Estimates from a network trained on simulations for materials that may not exist (not simulated directly).

Formula, Symmetry, System, Functional, Remark, Result
Y8Cu6Bi3P2Br30, C2/m, (11-1) facet, ML-r2SCAN+rVV10, -, workfunction 4.82 eV
WGe2 on Cd2SeTe(001), -, -, ML-r2SCAN, -, interface energy per unit area 1.33 J/m^2
Pt2Pu2Ga3, C2/m, -, ML-r2SCAN, -, shear modulus G 42.8 GPa
a-Te0.71Ge0.24Ga0.05, -, -, ML-r2SCAN+D3, a learned potential made the glass, predicted electronic gap not counting tail states 0.92 eV
Zr, P6/mmm, single copper impurity atom, ML-r2SCAN, -, heat of solution ΔH_sol from the pure element 0.56 eV
CoPd5CuLaS2, I-4m2, -, ML-r2SCAN, -, shear modulus G 40.1 GPa
SrEr2Te4, P-1, -, ML-HSE06, 4f levels left out, predicted bandgap energy 1.50 eV
Ga in Cu at 700 K, -, -, ML-r2SCAN, -, free energy change per solute atom on segregation from the bulk to grain boundaries -0.22 eV
As2S3, Cmcm, -, ML-r2SCAN, -, electronic contribution to the dielectric constant from r2SCAN 5.99
Mo2N on AlAs(001), -, -, ML-r2SCAN, -, interface energy per unit area 1.12 J/m^2
Zr2Cu on ZnS(110), -, -, ML-r2SCAN, -, interface energy per unit area -0.91 J/m^2
BaAg8Zn4, I4/mmm, (111) surface, ML-r2SCAN, -, γ_surf 0.87 J/m^2
a-SiO2/a-HfO2 interface with Ga–Tc oxide interlayer (cation ratio 50:50), -, -, ML-r2SCAN, a learned potential made the glass; this method failed a lab check; the HfO2 is largely crystalline, Vth shift -0.064 V
Y7AlW8O32, Fmm2, -, ML-r2SCAN+U and HSE06, -, εs 19.0
Zr3P, Cmcm, -, ML-r2SCAN, -, predicted bandgap energy 0.00 eV
Sc17CrMo3O36, P1, -, ML-HSE06, -, predicted bandgap energy 2.73 eV
cubic SrMg(100) on tetragonal PtS(101), -, -, ML-r2SCAN+rVV10 with HSE06 band edges, this method failed a lab check, Schottky barrier Φn 0.61 eV
AgBiSe2, R-3m, Ag-site vacancy, ML-r2SCAN with HSE06 band edges, further charges may be stable, (0/−1) acceptor level above the valence band 0.00 eV
Ba2Y2S5, Pnma, -, ML-r2SCAN, -, effective hole mass 1.05 m0
Ba4MnSn3O12, Im-3m, -, ML-r2SCAN+U, -, effective hole mass 2.24 m0
interface of K0.5Ag0.5Ta0.5Nb0.5O3 with PbHfxGe1−xO3 (x = 0.25) (substrate: GdScO3(001)), -, -, an ML model of a dielectric-dependent hybrid with spin–orbit coupling, this method failed a lab check, band offset CBM(PbHf0.25Ge0.75O3) − CBM(K0.5Ag0.5Ta0.5Nb0.5O3) 0.44 eV
amorphous BeO/GaAs interface, -, -, ML-r2SCAN with hybrid band edges, a learned potential made the glass; this method failed a lab check, "conduction band offset (CBO, BeO relative to GaAs) 3.48 eV"
Nb2VTeSe8, P21/m, -, ML-r2SCAN+D4, -, formation energy per atom -0.72 eV/atom
Zr10Co2N5, P4/mmm, -, ML-PBEsol, -, room-temperature resistivity 57 μΩ-cm